PdAs$_{2}$O$_{7}$ in Pnna / ML-r2SCAN+rVV10 / estimated energy band gap 1.52 eV
Pt$_{3}$Hg$_{6}$CuS$_{8}$ in P2$_{1}$/c / ML-r2SCAN+rVV10 / mean κ$_{lat}$ at 300 K with no phonon–isotope scattering (r2SCAN phonon BTE) 0.82 W/m-K
Al$_{7}$SmLa$_{8}$O$_{24}$ in P2$_{1}$/c / ML-r²SCAN / G 109 GPa
Na$_{9}$Rb$_{3}$SiS$_{9}$ in P$\bar{1}$ / ML-r2SCAN+rVV10 / m$_{e}$* 0.72 m0
Au$_{13}$Pd$_{3}$ in Amm2 / ML-r²SCAN / G 26.7 GPa
TiBaSO$_{6}$ in P312, (2$\bar{1}$$\bar{1}$2) surface plane / ML-r²SCAN / surface energy γ 0.56 J/m^2
Sc$_{8}$C$_{5}$ in R$\bar{3}$m / ML-r²SCAN (remark: without LO-TO splitting) / highest Γ-point phonon frequency 584 cm^-1
V$_{2}$In$_{4}$O$_{9}$ in P$\bar{3}$c1 / ML-HSE06, on the structure from r2SCAN+U / electronic part of the relative permittivity (ε$_{el}$) 4.56